Surrogate-model predictions

We ran surrogate r²SCAN+rVV10 on bismuth oxide (10-1) (P21/c) covered by Mo3Ge(100) (Pm-3n) (remark: this method failed a lab check: work of separation) and found that its work of separation per unit area is 1.36 J/m^2.
We ran surrogate r²SCAN+rVV10 on cadmium tin phosphide (101) (I-42d) covered by zinc chloride (010) (Pna21) and found that its work of separation per unit area is 0.7 J/m^2.
When Fm-3m DyH2(110) on Cmcm VB(010) is calculated with surrogate r²SCAN+rVV10, the work of separation per unit area is 2.73 J/m^2.
We ran surrogate r²SCAN+rVV10 on chromium disilicide (10-10) (P6222) covered by lanthanum zirconate (110) (Fd-3m) and found that its work of separation per unit area is 1.44 J/m^2.
When cadmium sulfide (0001)B (P63mc) covered by PdCoO2(01-15) (R-3m) is calculated with surrogate r²SCAN+rVV10 (remark: this method failed a lab check: work of separation), the work of separation per unit area is 1.68 J/m^2.
When Cu3Sn(100) (Pmmn) covered by niobium-tin(110) (Pm-3n) is calculated with surrogate r²SCAN+rVV10, the work of separation per unit area is 3.68 J/m^2.
When Co(0001) on Si-ended RuSi(111) (caesium chloride structure) is calculated with surrogate r²SCAN+rVV10 (remark: this method has passed no lab check, and failed one on pairs that react), the interface separation energy is 3.77 J/m^2.
We ran surrogate r²SCAN+rVV10 on zinc monoarsenide (100) (Pbca) covered by gold(111) (Fm-3m) (remark: this method failed a lab check: work of separation) and found that its work of separation per unit area is 1.24 J/m^2.
We ran surrogate r²SCAN+rVV10 on magnesium telluride (10-10) (P63mc) covered by hafnium oxide (100) (Pca21) and found that its work of separation per unit area is 0.46 J/m^2.
When cobalt chromite (100) (Fd-3m) covered by thorium monotelluride (100) (Pm-3m) is calculated with surrogate r²SCAN+rVV10 (remark: this method failed a lab check: work of separation), the work of separation per unit area is 4.7 J/m^2.
We ran surrogate r²SCAN+rVV10 on I41/amd Sn(100) on Fddd Ag2SO4(011) (remark: this method failed a lab check: work of separation) and found that its work of separation per unit area is 0.89 J/m^2.
When BaPdS2(010) (Cmcm) covered by yttrium monoselenide (100) (Fm-3m) is calculated with surrogate r²SCAN+rVV10 (remark: this method failed a lab check: work of separation), the work of separation per unit area is 0.92 J/m^2.
We ran surrogate r²SCAN+rVV10 on molybdenum ditelluride (0001) (P63/mmc) covered by SrMg2N2(0001) (P-3m1) and found that its work of separation per unit area is 0.6 J/m^2.
We ran surrogate r²SCAN+rVV10 on Fd-3m ScNi2(110) on Fm-3m Co2MnGa(110) and found that its work of separation per unit area is 4.09 J/m^2.
When Ru7B3(0001) (P63mc) covered by V2GaC(0001) (P63/mmc) is calculated with surrogate r²SCAN+rVV10, the work of separation per unit area is 6.03 J/m^2.
We ran surrogate r²SCAN+rVV10 on Pm-3m ThRh3(100) on Pn-3m Cu2O(110) (remark: this method failed a lab check: work of separation) and found that its work of separation per unit area is 2.73 J/m^2.
When the Zr-terminated zirconium diboride (0001) (aluminium diboride type)–sodium(110) interface is calculated with surrogate r²SCAN+rVV10 (remark: this method has passed no lab check, and failed one on pairs that react), the interface separation energy is 1.3 J/m^2.
We ran surrogate r²SCAN+rVV10 on P6/mmm YGa2(10-11) on Cmcm Zr3AlN(001) and found that its work of separation per unit area is 2.39 J/m^2.
When lanthanum phosphide (100) (Fm-3m) covered by TiW(100) (Fd-3m) [bcc (100)] is calculated with surrogate r²SCAN+rVV10 (remark: this method failed a lab check: work of separation), the work of separation per unit area is 2.71 J/m^2.
When barium zirconate (110) (Pm-3m) covered by TiTc(110) (Pm-3m) is calculated with surrogate r²SCAN+rVV10 (remark: this method failed a lab check: work of separation), the work of separation per unit area is 1.96 J/m^2.
We ran surrogate r²SCAN+rVV10 on I4/mmm Pt2Si(100) on P63/mmc Ru(0001) and found that its work of separation per unit area is 4.06 J/m^2.
We ran surrogate r²SCAN+rVV10 on hafnium dihydride (101) (I4/mmm) covered by TiTc(111) (Pm-3m) and found that its work of separation per unit area is 3.31 J/m^2.
We ran surrogate r²SCAN+rVV10 on cesium lead bromide (100) (Pm-3m) covered by Ta4AlC3(0001) (P63/mmc) (remark: this method failed a lab check: work of separation) and found that its work of separation per unit area is 1.51 J/m^2.
We ran surrogate r²SCAN+rVV10 on MnIr(112) (P4/mmm) covered by Cr5B3(101) (I4/mcm) and found that its work of separation per unit area is 5.08 J/m^2.
We ran surrogate r²SCAN+rVV10 on P4/nmm BiOF(001) on Pbca ZnAs(010) and found that its work of separation per unit area is 0.52 J/m^2.
When Ta2Te3(20-1) (C2/m) covered by lithium(110) (Im-3m) is calculated with surrogate r²SCAN+rVV10, the work of separation per unit area is 1.32 J/m^2.
We ran surrogate r²SCAN+rVV10 on Pm-3m TiRu(111) on P41212 TeO2(110) (remark: this method failed a lab check: work of separation) and found that its work of separation per unit area is 4.39 J/m^2.
When lead sulfide (110) (Fm-3m) covered by rhodium(III) sulfide (010) (Pbcn) is calculated with surrogate r²SCAN+rVV10, the work of separation per unit area is 0.81 J/m^2.
We ran surrogate r²SCAN+rVV10 on P-6m2 WC(11-20) on Fm-3m MgO(100) (remark: this method failed a lab check: work of separation) and found that its work of separation per unit area is 1.53 J/m^2.
When Fm-3m InTe(100) on Pm-3m ScPt3(100) is calculated with surrogate r²SCAN+rVV10, the work of separation per unit area is 2.09 J/m^2.
When ZrPtGe(001) (Pnma) covered by pentatantalum trisilicide (110) (I4/mcm) is calculated with surrogate r²SCAN+rVV10, the work of separation per unit area is 4.42 J/m^2.
When pentatungsten trisilicide (101) (I4/mcm) covered by Ta4AlC3(0001) (P63/mmc) is calculated with surrogate r²SCAN+rVV10, the work of separation per unit area is 4.77 J/m^2.